Estimated by a model fitted to DFT

| Compound | Space group | Case | Theory | Remark | Result |
|---|---|---|---|---|---|
| diamond cubic Si | Fd-3m, #227 | defect pair of substitutional Ge and a single vacancy | estimated HSE06 | - | binding energy (positive if they attract) (Ge_Si(0) + v_Si(-2) → Ge_Si–v_Si(-2)) 0.39 eV |
| β-Ga2O3 | C2/m | vacancy of O next to interstitial Li | surrogate HSE06 | - | binding energy (positive if they attract) (v_O(+2) + Li_i(+1) → v_O–Li_i(+3)) -0.56 eV |
| rutile (TiO$_{2}$) | - | defect pair of substitutional S on the O site and an interstitial Cl atom | ML-HSE06 | - | binding energy (positive if they attract) (between neutral defects) 0.17 eV |
| 4H-SiC | P63mc | B on Si's site next to interstitial F | ML-HSE06 | - | binding energy (positive if they attract) (B_Si(-1) + F_i(-1) → B_Si–F_i(-2)) -0.52 eV |
| 2H-WS$_{2}$ | - | defect pair of substitutional Sn on the W site and an interstitial C atom | ML-predicted HSE06 | - | binding energy (positive if they attract) (Sn_W(-2) + C_i(+1) → Sn_W–C_i(-1)) 1.59 eV |
| monoclinic HfO$_{2}$ | P2$_{1}$/c, #14 | defect pair of substitutional In on the Hf site and substitutional Nb on the Hf site | estimated HSE06 | - | binding energy (positive if they attract) (between neutral defects) 3.52 eV |
| zircon-type ZrSiO$_{4}$ | - | interstitial C (C$_{\mathrm{i}}$) diffusion, q = +2 | estimated HSE06 | - | migration barrier 1.58 eV |
| beta-Si$_{3}$N$_{4}$ | - | defect pair of substitutional As on the N site and substitutional Sn on the Si site | estimated HSE06 | shallow levels aren't counted | transition level below conduction band (+3/+2) 5.67 eV |
| wurtzite GaN | P6$_{3}$mc, #186 | defect pair of substitutional La on the Ga site and substitutional Mg on the Ga site | estimated HSE06 | - | binding energy (positive if they attract) (La_Ga(+1) + Mg_Ga(-1) → La_Ga–Mg_Ga(0)) 0.65 eV |
| romarchite (SnO) | - | defect pair of substitutional As on the O site and substitutional K on the Sn site | estimated HSE06 | - | binding energy (positive if they attract) (As_O(-1) + K_Sn(-1) + 3 h⁺ → As_O–K_Sn(+1)) 0.86 eV |
| monoclinic ZrO$_{2}$ | - | defect pair of substitutional Al on the Zr site and a Zr vacancy defect | surrogate HSE06 | shallow levels aren't counted | transition level above valence band (-1/-3) 2.06 eV |
| zinc-blende GaSb | F-43m | Cl on Sb's site next to Zn on Ga's site | ML-HSE06 | shallow levels aren't counted | transition level below conduction band (+1/-1) 0.13 eV |
| low quartz (SiO$_{2}$) | - | defect pair of substitutional I on the O site and substitutional Zr on the Si site | ML-HSE06 | - | binding energy (positive if they attract) (Fermi level at the conduction band's bottom) 1.6 eV |
| quartz-type GeO$_{2}$ | - | defect pair of substitutional As on the Ge site and substitutional Sc on the Ge site | surrogate HSE06 | - | binding energy (positive if they attract) (between neutral defects) 4.71 eV |
| Ge | Fd-3m | Ta migration by the interstitial mechanism, diamond-cubic, charge +1 | ML-HSE06 | - | migration barrier 1.6 eV |
| sinoite (Si$_{2}$N$_{2}$O) | - | defect pair of substitutional F on the O site and an O antisite on the N site | estimated HSE06 | - | binding energy (positive if they attract) (F_O(+1) + O_N(+1) → F_O–O_N(+2)) -0.67 eV |
| cubic In$_{2}$O$_{3}$ | - | defect pair of substitutional Be on the In site and substitutional Hf on the In site | ML-HSE06 | - | binding energy (positive if they attract) (Be_In(0) + Hf_In(+1) → Be_In–Hf_In(+1)) 0.2 eV |
| InGaZnO$_{4}$ | P2/m, #10 | defect pair of substitutional Ca on the In site and substitutional Sn on the Ga site, compositionally ordered alloy | estimated HSE06 | - | binding energy (positive if they attract) (Ca_In(0) + Sn_Ga(+1) → Ca_In–Sn_Ga(+1)) 0.06 eV |
| cubic BAs | F-43m | C on As's site next to Hf on B's site | estimated HSE06 | - | binding energy (positive if they attract) (Fermi level at the conduction band's bottom) 1.23 eV |
| cubic Sc$_{2}$O$_{3}$ | Ia-3, #206 | defect pair of substitutional B on the Sc site and substitutional Si on the Sc site | ML-estimated HSE06 | - | binding energy (positive if they attract) (B_Sc(0) + Si_Sc(-1) → B_Sc–Si_Sc(-1)) 1.04 eV |
| HfZrO4 | Pc | Si on Hf's site next to interstitial O, an ordered alloy | ML-estimated HSE06 | - | binding energy (positive if they attract) (Si_Hf(-1) + O_i(-2) → Si_Hf–O_i(-3)) 0.31 eV |
| wurtzite ZnO | P6$_{3}$mc, #186 | defect pair of substitutional I on the O site and an O vacancy defect | surrogate HSE06 | - | binding energy (positive if they attract) (I_O(+1) + v_O(+2) → I_O–v_O(+3)) -0.37 eV |
| zinc-blende ZnS | F-43m, #216 | defect pair of substitutional B on the Zn site and substitutional Re on the Zn site | ML-HSE06 | shallow levels aren't counted | transition level above valence band (+2/+1) 1.93 eV |
| corundum Al$_{2}$O$_{3}$ | - | interstitial Hf (Hf$_{\mathrm{i}}$) diffusion, q = 0 | estimated r2SCAN | - | migration barrier 2.35 eV |
| zinc-blende GaAs | F-43m | Cu on Ga's site next to Ta on Ga's site | ML-estimated HSE06 | - | binding energy (positive if they attract) (Cu_Ga(-2) + Ta_Ga(+2) → Cu_Ga–Ta_Ga(0)) 1.13 eV |
| zinc-blende Si$_{0.5}$Ge$_{0.5}$ | F-43m, #216 | defect pair of substitutional Mg on the Si site and substitutional Sn on the Si site, compositionally ordered alloy | surrogate HSE06 | - | binding energy (positive if they attract) (between neutral defects) 0.1 eV |
| zinc-blende InP | - | defect pair of substitutional Be on the In site and an interstitial O atom | estimated HSE06 | - | binding energy (positive if they attract) (Be_In(-1) + O_i(0) → Be_In–O_i(-1)) 0.41 eV |
| fcc Ir | - | v$_{\mathrm{Ir}}$-mediated Ge$_{\mathrm{Ir}}$ diffusion | ML-predicted r2SCAN | - | migration barrier 2.12 eV |
| fcc Ag | - | v$_{\mathrm{Ag}}$-mediated Ta$_{\mathrm{Ag}}$ diffusion | ML-r2SCAN | - | migration barrier 0.7 eV |
| C | Fd-3m, #227 | defect pair of substitutional P and an interstitial Fe atom | estimated HSE06 | shallow levels aren't counted | transition level above valence band (+2/+1) 2.24 eV |
| bcc Nb | - | v$_{\mathrm{Nb}}$-mediated Zn$_{\mathrm{Nb}}$ diffusion | ML-predicted r2SCAN | - | migration barrier 0.97 eV |
| A-La$_{2}$O$_{3}$ | - | defect pair of substitutional Cl on the O site and substitutional Nb on the La site | estimated HSE06 | shallow levels aren't counted | transition level above valence band (0/-1) 4.8 eV |